Surrogate-model predictions

ML-predicted r²SCAN+rVV10 run on Cmcm Zr3AlN(021) on Fm-3m Au(100) finished: work of separation = 3.88 J/m²
ML-predicted r²SCAN+rVV10 run on Pt(100) (Fm-3m) on a HoRh(111) (Pm-3m) substrate finished: work of separation = 4.47 J/m²